| crystal | space group | functional | incompressibility [GPa] |
|---|---|---|---|
| Ca2In2GaCo2Ag | P4/mmm | ML-DFT-r2SCAN | 59 |